Estimates for ideal, clean interfaces

ML-estimated r2SCAN+rVV10 run on CuAu(001) (P4/mmm) on a Sr₃Sn₂O₇(100) (Cmcm) substrate (remark: this method failed a lab check: work of separation) finished: ideal work of separation = 1.18 J m⁻²
ML-estimated r2SCAN+rVV10 run on scandium antimonide (100) (Fm3̄m) on a molybdenum disilicide (101) (I4/mmm) substrate finished: ideal work of separation = 1.56 J m⁻²
ML-estimated r2SCAN+rVV10 run on NbPd₃(112) (I4/mmm) on a titanium(101̄0) (P6₃/mmc) substrate finished: ideal work of separation = 4.3 J m⁻²
ML-estimated r2SCAN+rVV10 run on LuRh₂(111) (Fd3̄m) on a Sr₂PdO₃(001) (Immm) substrate (remark: this method failed a lab check: work of separation) finished: ideal work of separation = 1.75 J m⁻²
ML-estimated r2SCAN+rVV10 run on rhenium(0001) bonded to calcium titanate (001) (orthorhombic perovskite type) (remark: this method failed a lab check: a work of adhesion's change between two substrates) finished: ideal work of separation = 1.56 J m⁻²
ML-estimated r2SCAN+rVV10 run on palladium(001) bonded to divanadium carbide (111) (ζ-Fe2N type) (remark: this method has passed no lab check, and failed one on pairs that react) finished: ideal work of separation = 4.22 J m⁻²
ML-estimated r2SCAN+rVV10 run on trinickel boride (010) (Pnma) on a pentamolybdenum trisilicide (110) (I4/mcm) substrate finished: ideal work of separation = 5.23 J m⁻²
ML-estimated r2SCAN+rVV10 run on Ta₅B₆(111) (Cmmm) on a silver(100) (Fm3̄m) substrate finished: ideal work of separation = 2.46 J m⁻²
ML-estimated r2SCAN+rVV10 run on TiRe(110) (Pm3̄m) on a TaRuSb(110) (F4̄3m) substrate (remark: this method failed a lab check: work of separation) finished: ideal work of separation = 5.12 J m⁻²
ML-estimated r2SCAN+rVV10 run on I-43d Y2C3(110) on C2/m Pt3Si(10-1) finished: ideal work of separation = 3.09 J m⁻²
ML-estimated r2SCAN+rVV10 run on titanium aluminide (101) (P4/mmm) on a PbTi₃O₇(001) (P2₁/m) substrate (remark: this method failed a lab check: work of separation) finished: ideal work of separation = 2.12 J m⁻²
ML-estimated r2SCAN+rVV10 run on ZrRu(110) (Pm3̄m) on a calcium zirconate (100) (Pnma) substrate (remark: this method failed a lab check: work of separation) finished: ideal work of separation = 2.24 J m⁻²